Estimates, from a fitted model

Table. ML-estimated volume per atom [Å³].
HfC3H8SCl6, 16.74
SrV2Cu2S8, 20.7
Fe0.9Cr0.1Pd3, 14.20
Li3Zn2F7, 10.40
BaCe(GeO3)3 (P-6c2, No. 188), 15.15
Sr13Sn8P22Si6, 25.1
C12H2RbF2N4, 12.54
Li2Si3H2S2O7F6, 11.91
PH9As2N4O4, 10.06
CaHgGe, 23.1
Ta2NaF12, 14.49
F8FeV, 13.56
NaTbWO5, 13.14
Cs3Ca2Er2Br13, 37.1
Ba4GeP4, 31.0
Mg3Mo, 19.47